AcPb₂Br₂F₅ (space group P6₃/mmc, No. 194) by ML-r2SCAN+rVV10 shifted to the HSE06 gap => long-wavelength refractive index 1.97
C₆H₁₂ClCuNO₅ (space group Cc, No. 9) by ML-r2SCAN+rVV10 shifted to the HSE06 gap => long-wavelength refractive index 1.61